Neural-network predictions for real and hypothetical materials (not simulated directly)

ML-r²SCAN run on chlorspodiosite (Ca2PO4Cl) finished: effective mass of electrons = 0.56 mₑ
ML-r2SCAN+rVV10 run on P4/mmm BaNb4O6 (001)/Cmcm TlI (001) interface (remark: this method failed a lab check) finished: W_sep = 0.63 J m-2